# ML estimates for real and hypothetical materials (not calculations)

[ML-r²SCAN] ZrVTa2 (P4/mmm): interband imaginary permittivity ε″ at 5 eV = 13.3